CaLa2V3NiO11 [R-3m], at 300 K by ML-r2SCAN+U → median phonon group velocity (heat-carrying modes) 3.04 km s⁻¹
Mg$_{4}$Al$_{2}$Si$_{2}$O$_{11}$ [C2, #5], absolute temperature 300 K by ML-DFT (r2SCAN) → median phonon group velocity (heat-carrying modes) 4.92 km s⁻¹
K2CaMgBi2 [P-4m2], at 300 K by ML-r2SCAN+rVV10 → median phonon group velocity (heat-carrying modes) 1.54 km s⁻¹
Zn$_{2}$Mo$_{3}$O$_{8}$ [P6$_{3}$mc, #186], absolute temperature 300 K by ML-r2SCAN+U → median phonon group velocity (heat-carrying modes) 3.39 km s⁻¹
Ca$_{5}$(AsO$_{4}$)$_{3}$Cl [P6$_{3}$/m, #176], absolute temperature 300 K by ML-DFT (r2SCAN) → median phonon group velocity (heat-carrying modes) 2.58 km s⁻¹
MgAl$_{2}$SnO$_{6}$ [R3, #146], absolute temperature 300 K by ML-r2SCAN+U → median phonon group velocity (heat-carrying modes) 4.64 km s⁻¹
Ni$_{2}$PdGeO$_{6}$ [R3, #146], absolute temperature 300 K by ML-r2SCAN+U → median phonon group velocity (heat-carrying modes) 3.87 km s⁻¹
MgSnSe [Pnma, #62], absolute temperature 300 K by ML-DFT (r2SCAN) → median phonon group velocity (heat-carrying modes) 1.71 km s⁻¹
EuB$_{7}$N$_{3}$O$_{7}$ [P1, #1], absolute temperature 300 K by ML-DFT (r2SCAN) → median phonon group velocity (heat-carrying modes) 4.02 km s⁻¹
Cs$_{2}$PaIO$_{6}$ [R3m, #160], absolute temperature 300 K by ML-DFT (r2SCAN) → median phonon group velocity (heat-carrying modes) 1.99 km s⁻¹
ZnNiF4 [P21/c], at 300 K by ML-r2SCAN+U → median phonon group velocity (heat-carrying modes) 2.78 km s⁻¹
ZnH$_{4}$ [P2$_{1}$/c, #14], absolute temperature 300 K by ML-r2SCAN+U+rVV10 → median phonon group velocity (heat-carrying modes) 2.16 km s⁻¹
SiGeSe3 [P-31m], at 300 K by ML-r2SCAN+rVV10 → median phonon group velocity (heat-carrying modes) 2.15 km s⁻¹
Ca$_{3}$Si$_{2}$O$_{7}$ [P2$_{1}$/c, #14], absolute temperature 300 K by ML-DFT (r2SCAN) → median phonon group velocity (heat-carrying modes) 3.31 km s⁻¹
NaMg2AlS4 [P63/mmc], at 300 K by ML-DFT (r2SCAN) → median phonon group velocity (heat-carrying modes) 3.22 km s⁻¹
Sr$_{2}$CaIn$_{2}$P$_{4}$ [C2/m, #12], absolute temperature 300 K by ML-r2SCAN+rVV10 → median phonon group velocity (heat-carrying modes) 2.24 km s⁻¹
CuLa$_{4}$O$_{7}$ [Cmcm, #63], absolute temperature 300 K by ML-DFT (r2SCAN) → median phonon group velocity (heat-carrying modes) 2.74 km s⁻¹
Mg$_{3}$Zn$_{5}$Ni$_{2}$Ge$_{20}$O$_{50}$ [C2, #5], absolute temperature 300 K by ML-r2SCAN+U → median phonon group velocity (heat-carrying modes) 3.42 km s⁻¹
Ra$_{5}$V$_{3}$O$_{12}$Br [P6$_{3}$/m, #176], absolute temperature 300 K by ML-DFT (r2SCAN) → median phonon group velocity (heat-carrying modes) 1.81 km s⁻¹
K$_{2}$InSe$_{3}$ [P$\bar{1}$, #2], absolute temperature 300 K by ML-r2SCAN+rVV10 → median phonon group velocity (heat-carrying modes) 1.51 km s⁻¹
BiCoO(AsO$_{4}$) [P422, #89], absolute temperature 300 K by ML-r2SCAN+U → median phonon group velocity (heat-carrying modes) 2.15 km s⁻¹
Ba2Ti3O8 [P-1], at 300 K by ML-r2SCAN+U → median phonon group velocity (heat-carrying modes) 2.62 km s⁻¹
SrAsInSe$_{3}$ [P2$_{1}$/m, #11], absolute temperature 300 K by ML-r2SCAN+rVV10 → median phonon group velocity (heat-carrying modes) 1.69 km s⁻¹
MgGeN$_{2}$ [Amm2, #38], absolute temperature 300 K by ML-r2SCAN+rVV10 → median phonon group velocity (heat-carrying modes) 4.49 km s⁻¹